A fitted model's guesses for known or invented materials

ML-r2SCAN+rVV10 run on monolayer GaS on a HfSiS electrode finished: work per unit area to rigidly separate the interface = 0.25 J/m^2
ML-r2SCAN run on Co2Ge3O8 (Pmn21), (100) surface finished: surface energy per unit area = 0.97 J/m^2
ML-r2SCAN on a learned potential's paths run on CaCuO2 (No. 63), O vacancy diffusion, ion charge: -2, path: the easiest finished: migration energy ΔEm = 1.04 eV
an ML model of the study of adsorption in HSE06 (starting from r2SCAN+rVV10's structures) run on ReTa3Zr2 (No. 194), (11-22) facet finished: DFT-HSE06 adsorption energy of atomic sulfur = -3.88 eV
ML-r2SCAN run on C5H11KO8S (No. 4) finished: high-frequency dielectric constant ε∞ = 2.34
ML-r2SCAN run on Cu2O12S3 (No. 15), (310) facet, from the bulk band edges finished: ionisation energy = 8.51 eV
ML-r2SCAN run on BaCr2O8Ra (No. 6), (11-1) facet, from the bulk band edges finished: ionisation energy = 7.37 eV
ML-r2SCAN+U+rVV10, with HSE06's ε∞ run on NaMn2H2Si3BO11 (P-1) finished: static εr = 6.9
ML-r2SCAN+rVV10 run on a-B0.65Si0.24Bi0.11O1.62 (remark: a learned potential made the glass) finished: Young's modulus = 34.9 GPa
ML-PBEsol run on Ge4NaPd6 (No. 223) finished: bulk modulus B = 139 GPa
ML-r2SCAN run on Zr2Ga (I4/mcm) finished: shear modulus μ = 59 GPa
ML-r2SCAN run on NaPtLa3 (Cmmm) finished: ΔHf = -0.47 eV per atom